Properties predicted by machine learning for possibly hypothetical materials (not calculations):

formula	symmetry	method	lowest plasmon frequency [eV]
Ti9Ga4PtRh2	#71	ML-DFT-r2SCAN	15.7